At the ML-r2SCAN level, the crystalline PtRu–ZrO₂ interface (remark: a learned potential made the glass; this method failed a lab check) shows a WF_eff of 4.92 eV. According to ML-r2SCAN+rVV10, the (112̄1) Ni₆AsSe₂ surface (space group P6̄2m) has a workfunction of 4.77 eV.